Values estimated by a neural network for materials that may not exist:

With ML-r2SCAN, we obtain for amorphous N78Ta15Si7 (remark: a learned potential made the glass) a ⟨CN⟩ of 5.
Calculations on amorphous N64Si17W19 with ML-r2SCAN (remark: a learned potential made the glass) yield a ⟨CN⟩ of 5.
With ML-r2SCAN, we obtain for amorphous Co0.63B0.21Fe0.13Sc0.03 (remark: a learned potential made the glass) a ⟨CN⟩ of 12.
With ML-r²SCAN+rVV10, we obtain for amorphous Si-Te-Se (30 at.% Te and 10 at.% Se, balance Si) (remark: a learned potential made the glass) a ⟨CN⟩ of 3.
With ML-r2SCAN, we obtain for amorphous N81Si7Mg12 (remark: a learned potential made the glass) a ⟨CN⟩ of 5.
Calculations on amorphous Ag0.48Ti0.36As0.16 with ML-r²SCAN+rVV10 (remark: a learned potential made the glass) yield a ⟨CN⟩ of 11.
With ML-r2SCAN, we obtain for amorphous Hf0.74Si0.26 (remark: a learned potential made the glass) a ⟨CN⟩ of 12.
With ML-r²SCAN+rVV10, we obtain for amorphous Te0.66Ge0.26Sb0.08 (remark: a learned potential made the glass) a ⟨CN⟩ of 3.
With ML-r2SCAN, we obtain for amorphous Mo0.44Ni0.3Ta0.26 (remark: a learned potential made the glass) a ⟨CN⟩ of 13.
Calculations on amorphous Fe0.56P0.23Ga0.21 with ML-r2SCAN (remark: a learned potential made the glass) yield a ⟨CN⟩ of 11.
Calculations on amorphous C0.67Si0.24Ta0.09 (mass density 2.998 g cm⁻³) with ML-r²SCAN+rVV10 (remark: a learned potential made the glass; the potential biases the coordination) yield a ⟨CN⟩ of 4.
With ML-r2SCAN, we obtain for amorphous Ni70Ta30 (remark: a learned potential made the glass) a ⟨CN⟩ of 12.
With ML-r²SCAN+rVV10, we obtain for amorphous Zr0.69P0.31 (remark: a learned potential made the glass) a ⟨CN⟩ of 11.
With ML-r2SCAN, we obtain for amorphous Fe0.54Co0.3B0.08P0.08 (remark: a learned potential made the glass) a ⟨CN⟩ of 12.
Calculations on amorphous C0.41B0.39N0.2 (mass density 2.857 g cm⁻³) with ML-r²SCAN+rVV10 (remark: a learned potential made the glass; the potential biases the coordination) yield a ⟨CN⟩ of 4.
Calculations on amorphous Te0.72As0.28 with ML-r²SCAN+rVV10 (remark: a learned potential made the glass) yield a ⟨CN⟩ of 2.